Estimated by a model fitted to DFT

C15 NdPt2(100) on top of monoclinic CoGe(001) was studied in ML-estimated r2SCAN+rVV10, where its ideal work of separation equals 3.35 J m-2.
hexagonal C(0001) on top of wurtz-stannite Cu2MgSiS4(010) was studied in ML-estimated r2SCAN+rVV10 (remark: this method failed a lab check: work of separation), where its ideal work of separation equals 0.27 J m-2.
Within ML-estimated r2SCAN+rVV10, tetragonal Fe2B(001) on top of rhombohedral PtTe(0001) is found to have an ideal work of separation of 1.95 J m-2.
fcc Pt(100) on top of β-W(110) was studied in ML-estimated r2SCAN+rVV10, where its ideal work of separation equals 6.25 J m-2.